monolayer MoS₂/PdBi₂ | ML-r²SCAN+rVV10 | unrelaxed work of adhesion: 0.37 J m-2
Pd(001)/rock salt-type MgO(001) interface | ML-r²SCAN+rVV10 (remark: this method failed a lab check) | interfacial cleavage energy: 1.07 J m-2
VBeSi (space group Pnma, No. 62) | ML-r²SCAN, quasi-harmonic to first order | mean linear thermal expansion coefficient at 300 K from r2SCAN: 8.4 ppm/K
MgRh₂O₄ (space group Cmcm, No. 63), (130) facet, from the bulk band edges | ML-hybrid DFT (HSE06) | E_vac − E_VBM: 5.11 eV